crystal; space group; method; incompressibility K [GPa]
Ba2Ru2P2N; C2/m; ML-r²SCAN; 79